Machine-learning estimates, not calculations

crystal  symmetry  case  method  remark  result
HfO2  Pca21  Mn migration by the interstitial mechanism, polar orthorhombic, charge +2  ML-estimated HSE06  -  migration barrier 2.8 eV
β-Ga₂O₃  #12  complex formed by a barium dopant on a gallium site and a hydrogen interstitial  ML-estimated HSE06  shallow levels aren't counted  trap level E_t − E_v (0/+1) 0.95 eV
zircon (ZrSiO₄)  -  complex formed by a sulfur dopant on an oxygen site and an antimony dopant on a silicon site  estimated HSE06  -  association energy for neutral pair from neutral constituents (energy cost of separating the pair) 0.65 eV
zinc-blende AlAs  -  complex formed by a fluorine dopant on an arsenic site and a tin dopant on an aluminum site  ML-HSE06  shallow levels aren't counted  trap level E_t − E_v (+1/+2) 0.28 eV
fcc Au  #225  diffusion of the Cu(Au)-v(Au) complex  ML-estimated r2SCAN  -  migration barrier 0.52 eV
diamond-cubic Ge  Fd-3m  interstitial Cr next to interstitial O  estimated HSE06  shallow levels aren't counted  trap level E_t − E_v (0/+1) 0.69 eV
bixbyite Y₂O₃  #206  vanadium hopping between interstitial positions, charge state +1  ML-r2SCAN  -  migration barrier 1.83 eV
monoclinic ZrO₂  -  complex formed by an antimony dopant on a zirconium site and a manganese interstitial  ML-HSE06  shallow levels aren't counted  trap level E_t − E_v (-1/0) 3.89 eV
anatase TiO₂  -  complex formed by a molybdenum dopant on a titanium site and a strontium dopant on a titanium site  surrogate HSE06  -  association energy for Mo(Ti)⁺² + Sr(Ti)⁺¹ → (Mo(Ti)–Sr(Ti))⁺³ (energy cost of separating the pair) -0.12 eV
zircon-type HfSiO₄  #141  germanium hopping between interstitial positions, charge state +2  ML-estimated r2SCAN  -  migration barrier 0.82 eV
3C-SiC  #216  diffusion of the Cl(Si)-v(Si) complex, charge state +1  surrogate r2SCAN  -  migration barrier 5.37 eV
ordered zinc-blende Si₀.₅Ge₀.₅  #216  aluminum hopping between interstitial positions, charge state 0  ML-estimated r2SCAN  -  migration barrier 1.37 eV
2H-WS₂  -  complex formed by a germanium dopant on a tungsten site and a missing tungsten atom  ML-HSE06  -  association energy for Ge(W)⁰ + v(W)⁰ → (Ge(W)–v(W))⁰ (energy cost of separating the pair) 0.63 eV
hexagonal La2O3  P-3m1  In on La's site next to a vacancy of O  estimated HSE06  shallow levels aren't counted  trap level E_t − E_v (-2/0) 4.71 eV
ordered Hf₀.₅Zr₀.₅O₂  #7  complex formed by a lanthanum dopant on a zirconium site and a zinc dopant on a hafnium site, compositionally ordered alloy  surrogate HSE06  shallow levels aren't counted  trap level E_t − E_v (-3/-1) 1.61 eV
diamond cubic Si  #227  complex formed by a substitutional nitrogen atom and a manganese interstitial  ML-HSE06  -  association energy for N(Si)⁻¹ + Mnᵢ⁺¹ → (N(Si)–Mnᵢ)⁰ (energy cost of separating the pair) 2.25 eV
orthorhombic YF₃  #62  diffusion of the As(F)-v(F) complex, charge state -1  surrogate HSE06  -  migration barrier 1.56 eV
2H-MoS2  P63/mmc  C on S's site next to Te on S's site  ML-estimated HSE06  shallow levels aren't counted  trap level E_t − E_v (-1/0) 0.74 eV
zinc-blende CdTe  #216  tantalum hopping between interstitial positions, charge state +3  ML-estimated r2SCAN  -  migration barrier 1.32 eV
zinc-blende ZnSe  #216  complex formed by a bromine dopant on a selenium site and a tantalum dopant on a zinc site  estimated HSE06  -  association energy for n-type limit, E_F = E_c (energy cost of separating the pair) 0.73 eV
tetragonal TiSrO₃  #140  diffusion of the As(O)-v(O) complex, charge state +1  ML-predicted HSE06  -  migration barrier 1.35 eV
ZnGaInO₄  #10  complex formed by an aluminum dopant on an indium site and a tellurium dopant on an oxygen site, compositionally ordered alloy  surrogate HSE06  -  association energy for Al(In)⁰ + Te(O)⁺² → (Al(In)–Te(O))⁺² (energy cost of separating the pair) 0.78 eV
wurtzite GaN  #186  manganese hopping between interstitial positions, charge state +3  estimated HSE06  -  migration barrier 1.36 eV
zinc-blende GaSb  F-43m  B on Ga's site next to interstitial H  ML-estimated HSE06  -  association energy for neutral pair from neutral constituents (energy cost of separating the pair) 0.65 eV
diamond (C)  -  complex formed by a substitutional hafnium atom and a beryllium interstitial  ML-HSE06  shallow levels aren't counted  trap level E_t − E_v (+1/+2) 0.49 eV
hexagonal GeO₂  -  complex formed by a copper dopant on a germanium site and an yttrium dopant on a germanium site  ML-estimated HSE06  -  association energy for Fermi level at the host's own trapped hole's level (energy cost of separating the pair) 0.95 eV
w-AlN  -  complex formed by a carbon dopant on an aluminum site and an iron dopant on an aluminum site  ML-predicted HSE06  shallow levels aren't counted  trap level E_t − E_v (+1/+2) 0.32 eV
SnO  P4/nmm  Ta migration by the interstitial mechanism, tetragonal, charge +2  ML-HSE06  -  migration barrier 1.01 eV
zinc-blende BN  #216  beryllium hopping between interstitial positions, charge state +2  ML-estimated r2SCAN  -  migration barrier 1.56 eV
α-Al₂O₃  -  complex formed by a selenium dopant on an oxygen site and a manganese interstitial  ML-predicted HSE06  -  association energy for Se(O)⁺¹ + Mnᵢ⁺³ → (Se(O)–Mnᵢ)⁺⁴ (energy cost of separating the pair) -0.35 eV
β-Si3N4  P63/m  B on Si's site next to interstitial K  ML-estimated HSE06  -  association energy for B(Si)⁰ + Kᵢ⁺¹ → (B(Si)–Kᵢ)⁺¹ (energy cost of separating the pair) 0.61 eV
LiTaO3  R3c  Zr migration by the interstitial mechanism, rhombohedral, charge +2  ML-estimated r2SCAN  -  migration barrier 2 eV